Within ML-r2SCAN with HSE06 band edges, W(Nb) in niobium palladium selenide (Nb2Pd3Se8) (space group Pbam) (remark: further charges may be stable) is found to have a (+/0) charge transition level above the VBM of 0.93 eV. Pb(i) in lead zirconium titanium oxide (Pb2ZrTiO6) (space group Cm) was studied in ML-r2SCAN with HSE06 band edges (remark: further charges may be stable), where its (+/0) charge transition level above the VBM equals 3.06 eV.